1. V2Zr (Fd-3m, No. 227): ML-r2SCAN meta-GGA (remark: without LO-TO splitting) highest optical phonon frequency at Γ 281 cm^-1
2. SnFr2As2S6 (P-3m1, No. 164): ML-r2SCAN+rVV10 (remark: without LO-TO splitting) highest optical phonon frequency at Γ 384 cm^-1
3. BaTeO4 (Pbcn): ML-r2SCANh (remark: without LO-TO splitting) highest optical phonon frequency at Γ 788 cm^-1
4. FeAsO3 (C2/m, No. 12): ML-r2SCANh (remark: without LO-TO splitting) highest optical phonon frequency at Γ 818 cm^-1